Neural-network predictions (not first-principles results):

Au2Ga contact to H-terminated diamond(110) by ML-r2SCAN with HSE06 band edges (remark: this method failed a lab check) → Schottky barrier to the conduction band 4.91 eV
VPd2 on diamond(110) by ML-r2SCAN with HSE06 band edges (remark: this method failed a lab check) → Schottky barrier to the conduction band 4.16 eV
Fe3Ge contact to Ge(100) by ML-r2SCAN with HSE06 band edges (remark: this method failed a lab check) → Schottky barrier to the conduction band 0.56 eV
Y2In on ZnS(110) by ML-r2SCAN with HSE06 band edges (remark: this method failed a lab check) → Schottky barrier to the conduction band 0.81 eV
NbMnGe contact to InAlP2(001) by ML-r2SCAN with HSE06 band edges (remark: this method failed a lab check) → Schottky barrier to the conduction band 1.07 eV
ZrSi2 contact to AlN(0001) by ML-r2SCAN with HSE06 band edges (remark: this method failed a lab check) → Schottky barrier to the conduction band 2.48 eV
TaNi2Ga contact to Si(110) by ML-r2SCAN with HSE06 band edges (remark: this method failed a lab check) → Schottky barrier to the conduction band 0.46 eV
Hf4CuSi4 on Si(001), with segregated B by ML-r2SCAN with HSE06 band edges (remark: this method failed a lab check) → Schottky barrier to the conduction band 0.34 eV
LaRh3 contact to CdSe(0001) by ML-r2SCAN with HSE06 band edges (remark: this method failed a lab check) → Schottky barrier to the conduction band -0.57 eV
Ni2Ga3 contact to Si(110), with interfacial Hf by ML-r2SCAN with HSE06 band edges (remark: this method failed a lab check) → Schottky barrier to the conduction band 0.42 eV
TiB on InGaAs2(001) by ML-r2SCAN with HSE06 band edges (remark: this method failed a lab check) → Schottky barrier to the conduction band -0.10 eV
Zr2Pd on In2AsP(001) by ML-r2SCAN with HSE06 band edges (remark: this method failed a lab check) → Schottky barrier to the conduction band -0.12 eV
Lu3Si5 contact to 6H-SiC(0001) by ML-r2SCAN with HSE06 band edges (remark: this method failed a lab check) → Schottky barrier to the conduction band 0.98 eV
Pt3Sn contact to CdTe(001) by ML-r2SCAN with HSE06 band edges (remark: this method failed a lab check) → Schottky barrier to the conduction band 0.42 eV
HfNi2Ga contact to InGaP2(001) by ML-r2SCAN with HSE06 band edges (remark: this method failed a lab check) → Schottky barrier to the conduction band 0.70 eV
RhO2 contact to AlGaN2(000-1) by ML-r2SCAN with HSE06 band edges (remark: this method failed a lab check) → Schottky barrier to the conduction band 3.28 eV
ScGa2 on InGaP2(001) by ML-r2SCAN with HSE06 band edges (remark: this method failed a lab check) → Schottky barrier to the conduction band 0.65 eV
W contact to N-terminated diamond(100) by ML-r2SCAN with HSE06 band edges (remark: this method failed a lab check) → Schottky barrier to the conduction band 3.32 eV
LaSi contact to ZnO(000-1) by ML-r2SCAN with HSE06 band edges (remark: this method failed a lab check) → Schottky barrier to the conduction band -0.07 eV
Ni2Ga3 contact to AlN(0001) by ML-r2SCAN with HSE06 band edges (remark: this method failed a lab check) → Schottky barrier to the conduction band 2.52 eV
VRh contact to InP(110) by ML-r2SCAN with HSE06 band edges (remark: this method failed a lab check) → Schottky barrier to the conduction band 0.35 eV
Hf2Au contact to AlGaN2(10-10) by ML-r2SCAN with HSE06 band edges (remark: this method failed a lab check) → Schottky barrier to the conduction band 1.39 eV
VB2 contact to c-BN(110) by ML-r2SCAN with HSE06 band edges (remark: this method failed a lab check) → Schottky barrier to the conduction band 3.10 eV
VPt3 contact to diamond(100) by ML-r2SCAN with HSE06 band edges (remark: this method failed a lab check) → Schottky barrier to the conduction band 4.27 eV
ScNiSi contact to 4H-SiC(0001) by ML-r2SCAN with HSE06 band edges (remark: this method failed a lab check) → Schottky barrier to the conduction band 1.29 eV
NbCr2 contact to CdSe(000-1) by ML-r2SCAN with HSE06 band edges (remark: this method failed a lab check) → Schottky barrier to the conduction band 0.13 eV
VP4 on 3C-SiC(001) by ML-r2SCAN with HSE06 band edges (remark: this method failed a lab check) → Schottky barrier to the conduction band 0.16 eV
ZrOs2 contact to AlSb(001) by ML-r2SCAN with HSE06 band edges (remark: this method failed a lab check) → Schottky barrier to the conduction band 0.92 eV
ErAu2 on β-Ga2O3(001) by ML-r2SCAN with HSE06 band edges (remark: this method failed a lab check; 4f levels left out) → Schottky barrier to the conduction band -0.09 eV
ScP contact to SiGe(100) by ML-r2SCAN with HSE06 band edges (remark: this method failed a lab check) → Schottky barrier to the conduction band 0.45 eV
Pt3Pb on InGaP2(001) by ML-r2SCAN with HSE06 band edges (remark: this method failed a lab check) → Schottky barrier to the conduction band 0.92 eV
Gd5Si3 on Ge(110) by ML-r2SCAN with HSE06 band edges (remark: this method failed a lab check; 4f levels left out) → Schottky barrier to the conduction band 0.52 eV